crystal; space group; system; theory; remark; (0/−) charge transition level above the VBM [eV]
Hf3In4O12; P1; In vacancy (VIn); ML-HSE; further charges may be stable; 1.7